SiAg2SeO6 (space group P21/c); ML-r2SCAN; vibrational Helmholtz free energy at 50 K: 70.9 meV/atom
rhombohedral Bi6MnTe10 (space group R-3m, No. 166); ML-r²SCAN+rVV10; vibrational Helmholtz free energy at 50 K: 13.7 meV/atom
orthorhombic BaLiYS3 (space group Cmcm, No. 63); ML-r2SCAN; vibrational Helmholtz free energy at 50 K: 37.3 meV/atom
In2CrS4 (space group P-3m1); ML-r²SCAN+rVV10; vibrational Helmholtz free energy at 50 K: 35.5 meV/atom
monoclinic Mg2Sn5N8 (space group Cc, No. 9); ML-r2SCAN; vibrational Helmholtz free energy at 50 K: 70.9 meV/atom
Bi2(TeO3)3 (space group P63/m); ML-r2SCAN; vibrational Helmholtz free energy at 50 K: 56.3 meV/atom
monoclinic ScCuMg (space group C2, No. 5); ML-r2SCAN; vibrational Helmholtz free energy at 50 K: 31.8 meV/atom
CoGa2Se3S (space group Cm); ML-r2SCAN; vibrational Helmholtz free energy at 50 K: 32.7 meV/atom
trigonal MgPtAsO6 (space group P-31c, No. 163); ML-r2SCAN; vibrational Helmholtz free energy at 50 K: 76.5 meV/atom
monoclinic Hg6Ge2O7 (space group C2/m, No. 12); ML-r2SCAN; vibrational Helmholtz free energy at 50 K: 48.4 meV/atom
triclinic Na3Ta3MnCo3O13 (space group P1, No. 1); ML-r2SCAN; vibrational Helmholtz free energy at 50 K: 61.1 meV/atom
SrCaBi2S5 (space group P212121); ML-r²SCAN+rVV10; vibrational Helmholtz free energy at 50 K: 28.8 meV/atom
monoclinic BaIn2P2 (space group P2/m, No. 10); ML-r²SCAN+rVV10; vibrational Helmholtz free energy at 50 K: 28.8 meV/atom
LiLa3Sc4S11 (space group R3m); ML-r2SCAN; vibrational Helmholtz free energy at 50 K: 37.9 meV/atom
monoclinic Rb2Pt(CAs)4 (space group Pc, No. 7); ML-r2SCAN; vibrational Helmholtz free energy at 50 K: 60.4 meV/atom
orthorhombic MnVZnS3 (space group Immm, No. 71); ML-r2SCAN; vibrational Helmholtz free energy at 50 K: 37.8 meV/atom
cubic ordered Mg0.75Zn0.25S (space group P-43m, No. 215); ML-r2SCAN; vibrational Helmholtz free energy at 50 K: 44.5 meV/atom
Ti2Au6Al (space group P42/mnm); ML-r2SCAN; vibrational Helmholtz free energy at 50 K: 22.9 meV/atom
orthorhombic TiNiGe (space group Pnma, No. 62); ML-r2SCAN; vibrational Helmholtz free energy at 50 K: 39.1 meV/atom
rhombohedral Cs3K3V4Sn6O19 (space group R-3m, No. 166); ML-r²SCAN+rVV10; vibrational Helmholtz free energy at 50 K: 55.6 meV/atom
trigonal Y2Pt2S7 (space group P-3c1, No. 165); ML-r2SCAN; vibrational Helmholtz free energy at 50 K: 40.6 meV/atom
monoclinic RbAgBe2F6 (space group C2/c, No. 15); ML-r2SCAN; vibrational Helmholtz free energy at 50 K: 61.1 meV/atom
Li2HgSiSe4 (space group P-42m); ML-r²SCAN+rVV10; vibrational Helmholtz free energy at 50 K: 35.7 meV/atom
orthorhombic TiMnGe (space group Pnma, No. 62); ML-r2SCAN; vibrational Helmholtz free energy at 50 K: 37.9 meV/atom